Al-Ba-Zn-O glass (cation ratio Al:Ba:Zn = 69:21:10) / ML-r2SCAN+rVV10 (remark: a learned potential made the glass) / density 3.82 g/cm³
BaZn2Al5 intermetallic in Immm / ML-r2SCAN / formation energy -0.19 eV/atom
Cs6ZrTa2Cl5O6F3 (10-1) in P1 / ML-r2SCAN+rVV10 / surface energy 0.28 J/m2
non-crystalline Si0.59Al0.35B0.06O0.954N0.56 / ML-r2SCAN+rVV10 (remark: a learned potential made the glass) / density 2.79 g/cm³